## amorphous Ge38Zr34S28 oxide
ML-r2SCAN meta-GGA results
remark: a learned potential made the glass
static dielectric constant: 9.0